Compound & Space group & System & Method & Remark & Result \\
\hline
crystalline CuTiC$_2$ gate electrode on amorphous ZrO$_2$, interfacial oxygen 2 nm⁻² & - & - & ML-r2SCAN & a learned potential made the glass; this method failed a lab check & WF_eff 3.7 eV \\
Ni$_2$SbS$_2$ (2L) & - & - & ML-r2SCAN+rVV10 & this method failed a lab check & work of separation 0.50 J m-2 \\
Sc3Zr2In3 & Immm & - & ML-r2SCAN & - & bare plasma frequency ω$_{pl}$ 2.6 eV \\
IrSc gate electrode on amorphous Al$_2$O$_3$ & - & - & ML-r2SCAN & a learned potential made the glass & rigid work of separation 3.2 J m-2 \\
GaSb$_{0.5}$As$_{0.5}$/Al$_{0.875}$In$_{0.125}$As heterojunction (substrate: AlAs(001)) & - & - & ML-HSE06 + SOC & this method failed a lab check & valence band step from In$_{0.125}$Al$_{0.875}$As to GaAs$_{0.5}$Sb$_{0.5}$ 1.1 eV \\
Mo & - & Pb at infinite dilution & ML-r2SCAN & - & solution energy referenced to the solute's elemental chemical potential 2.0 eV \\
amorphous S52La38Ti10 oxide & - & - & an ML model of a learned potential & - & mass density (ρ) 4.2 g/cm³ \\
LaO(NO3) & Aem2 & - & ML-r2SCAN+rVV10 & - & ΔH$_f$ -1.8 eV atom⁻¹ \\
RbSrVO4 & C2 & (11-1) surface, from the bulk band edges & ML-HSE06 & - & VBM depth below vacuum 6.1 eV \\
Tl(0001) in contact with MoC(10$\bar{1}$1) & - & - & ML-r2SCAN+rVV10 & this method failed a lab check & work of separation 1.7 J m-2 \\
TiGeSb (001) surface & P4/nmm, no. 129 & - & ML-r2SCAN & - & surface energy σ 0.9 J m-2 \\
Tl$_3$CoCl$_5$ (112) surface & I4/mcm, no. 140 & from the bulk band edges & ML-HSE06 & - & VBM depth below vacuum 6.7 eV \\
P-3m1 HfTe2(0001) on P4/mcc NbTe4(100) & - & - & ML-r2SCAN+rVV10 & this method failed a lab check & work of separation 0.3 J m-2 \\
single-layer SnS$_2$ contacted by Co(10$\bar{1}$0) & - & - & ML-r2SCAN+rVV10 & - & unrelaxed W$_{sep}$ 5.8 J m-2 \\
Cu$_2$(OH)$_3$Br & P2$_1$/m, no. 11 & - & ML-HSE06 & - & predicted E$_{gap}$ 3.2 eV \\
Sn contact to 6H-SiC(000$\bar{1}$) & - & - & ML-r2SCAN & - & specific interface energy γ$_i$ 1.6 J m-2 \\